Machine-learning estimates, not calculations

estimated r²SCAN run on ZnSe (zinc selenide) (space group F4̄3m), V_Se-mediated F_Se diffusion, zinc-blende, 1+ charge state finished: migration barrier = 2.21 eV
surrogate HSE06 run on InGaZnO₄ (IGZO) (space group P2/m), complex of Be on the Zn site and W on the In site, modeled as an ordered alloy finished: binding energy (positive if they attract) (between neutral defects) = 0.02 eV
surrogate HSE06 run on β-gallium(III) oxide (space group C2/m), complex of Mg on the Ga site and Sr on the Ga site (remark: shallow levels aren't counted) finished: transition level above valence band (0/-1) = 1.17 eV
estimated HSE06 run on wurtzite AlN (space group P63mc), interstitial Cl next to interstitial N (remark: shallow levels aren't counted) finished: transition level above valence band (+2/+1) = 1.4 eV
estimated HSE06 run on MgO (space group Fm-3m), Al on Mg's site next to Ti on Mg's site finished: binding energy (positive if they attract) (between neutral defects) = 0.14 eV
estimated r²SCAN run on SiC (silicon carbide) (space group F4̄3m), V_C-mediated Ta_C diffusion, 3C, 2- charge state finished: migration barrier = 4.4 eV
ML-estimated HSE06 run on zinc-blende Si₀.₅Ge₀.₅ (space group F4̄3m), complex of Br on the Si site and P on the Ge site, modeled as an ordered alloy finished: binding energy (positive if they attract) (Br_Si(+1) + P_Ge(+1) → Br_Si–P_Ge(+2)) = 0.31 eV
ML-estimated HSE06 run on alpha-germanium, complex of As at a substitutional site and Se at a substitutional site finished: binding energy (positive if they attract) (Fermi level at the conduction band's bottom) = 0.42 eV